These calculated values have been blurred a little, so none is exact.

As for an oxygen divacancy (V_O–V_O) in tetragonal hafnium(IV) silicate (I4₁/amd, No. 141), the (2+/4+) transition level below the conduction band with approximate HSE06 hybrid DFT comes out at about 4.1 eV.
Estimated pair binding energy (energy cost of separating the pair) for neutral defects for Fe on Ga's site next to interstitial H in wurtzite GaN (P63mc) (approximate HSE06 hybrid DFT): about 2.1 eV.
The approximate r2SCAN+rVV10 prediction for the W_sep of I4mm Pb2ZrTiO6(100) [perovskite (110)] on Cmc21 Sr2Nb2O7(010) is about 0.73 J m-2.
The approximate r2SCAN+rVV10 with HSE06 band edges conduction band lineup (GeTe measured from AgLaOS) for the cubic GeTe(100)/AgLaOS(001) heterojunction is about -1.3 eV.
Turning to F on O's site next to Na on Zn's site in wurtzite ZnO (P63mc) (remark: a level of Na_Zn may be missing), the approximate HSE06 hybrid DFT pair binding energy (energy cost of separating the pair) for (F_O-Na_Zn)[0] from F_O[+] + Na_Zn[−] amounts to about 0.52 eV.
For Td-WTe₂/1L WSSe (Se side down), approximate r2SCAN+rVV10 gives the work per unit area to rigidly separate the interface as about 0.71 J m-2.
The approximate r2SCAN meta-GGA lowest energy found relative to the nearest-neighbour configuration for defects 4.21 Å apart in charge state -3 for a vacancy–lithium defect pair (V_Mg–Li_Mg) in rock-salt magnesium monoxide is -0.3 eV.
Approximate r2SCAN meta-GGA predicts the 3D migration energy E_m (upper bound) for manganese hopping between interstitial positions in zircon-type hafnium(IV) silicate (neutral, unpaired electrons: 3) to be about 2.68 eV.
The approximate r2SCAN meta-GGA value of the valence band lineup (In₀.₅Ga₀.₅As measured from InP) for the interface of In0.5Ga0.5As on InP(001) is about 0.40 eV.
We report the approximate r2SCAN+rVV10 with HSE06 band edges n-SBH for Na(110) bonded to rhombohedral perovskite-type LaAlO₃(112̄0) as about 0.45 eV.
Approximate HSE06 hybrid DFT metastable (3−/2−) triple acceptor level below the conduction band for a hydrogen–vacancy defect pair (Hᵢ–V_Ti) in rutile titanium(IV) oxide (P4₂/mnm, No. 136) (remark: sensitive to the host's soft mode): 3.21 eV.
Within the approximate r2SCAN meta-GGA approximation, the 3D migration energy E_m (upper bound) for boron hopping between interstitial positions in bulk 2H-tungsten(IV) selenide (+1 charge state) takes the value 1.46 eV.
